Machine-learning estimates, not calculations

Q: What does ML-predicted r²SCAN+rVV10 give for the full-Heusler Co$_{2}$FeAl(100)/orthorhombic ZrPtGe(001) interface?
A: The interfacial work of separation is 3.95 J/m^2.